Q: What does ML-r²SCAN+U+rVV10 give for the CuV2O6 (010) surface (space group Pbam, orthorhombic)?
A: The surface energy is 0.47 J/m².

Q: What does an ML model of a learned potential give for glassy Si0.64Mg0.36Ox?
A: The density is 2.45 g/cm³.